# Machine-learning estimates for possibly hypothetical materials (not simulated directly)

Crystal & Symmetry & System & Functional & E$_{vac}$ − E$_{VBM}$ [eV] \\
\hline
Ag$_2$O$_3$Si & Cmc2$_1$, orthorhombic & (010) facet, from the bulk band edges & ML-r2SCAN & 6.00 \\
Fe$_2$O$_{11}$Si$_4$ & P$\bar{1}$, triclinic & (001) facet, from the bulk band edges & ML-r²SCAN+rVV10 & 7.42 \\